Estimates for ideal, clean interfaces

We ran ML-estimated r2SCAN+rVV10 on niobium diboride (11-20)/MgCu2 (100) and found that its work of separation per unit area is 2.99 J m⁻².
When zinc tin phosphide (100)/silicon (110) is calculated with ML-estimated r2SCAN+rVV10, the work of separation per unit area is 1.82 J m⁻².
When antimony (0001) in contact with Al-terminated titanium aluminum carbide 312 (0001) is calculated with ML-estimated r2SCAN+rVV10 (remark: this method has passed no lab check, and failed one on pairs that react), the interface separation energy is 0.87 J m⁻².
We ran ML-estimated r2SCAN+rVV10 on TbHg (111)/vanadium (110) and found that its work of separation per unit area is 3.05 J m⁻².
We ran ML-estimated r2SCAN+rVV10 on Pm-3m LaZn(111) on Pnma YAlO3(110) (remark: this method failed a lab check: work of separation) and found that its work of separation per unit area is 1.62 J m⁻².
When platinum (110)/antimony trisulfide (101) is calculated with ML-estimated r2SCAN+rVV10 (remark: this method failed a lab check: work of separation), the work of separation per unit area is 2.17 J m⁻².
We ran ML-estimated r2SCAN+rVV10 on titanium disilicide (001) [Fddd]/lanthanum oxytelluride (103) (remark: this method failed a lab check: work of separation) and found that its work of separation per unit area is 1.3 J m⁻².
When nickel monoaluminide (110)/indium (101) is calculated with ML-estimated r2SCAN+rVV10, the work of separation per unit area is 1.79 J m⁻².